# Neural-network predictions for known or invented materials (not first-principles results)

When 4H SiC(11-20)/K<sub>2</sub>S<sub>3</sub>(110) is calculated with ML-r²SCAN+rVV10 (remark: this method failed a lab check), the work of separation is 0.83 J m-2.
We ran ML-r²SCAN+rVV10 on Nb<sub>4</sub>N<sub>5</sub>(001)/Rb<sub>2</sub>P<sub>3</sub>(111) (remark: this method failed a lab check) and found that its work of separation is 0.62 J m-2.
When Pm-3m VRh3(110) on R-3m NaErS2(10-14) is calculated with ML-r²SCAN+rVV10 (remark: this method failed a lab check), the work of separation is 1.97 J m-2.
When YGe<sub>3</sub>(010)/SiGe(110) is calculated with ML-r²SCAN+rVV10 (remark: this method failed a lab check), the work of separation is 2.28 J m-2.